Machine-learning estimates (not simulated directly):

## orthorhombic Sr3Al4Si4 (space group Immm)
ML-r2SCAN results
plasma frequency: 3.48 eV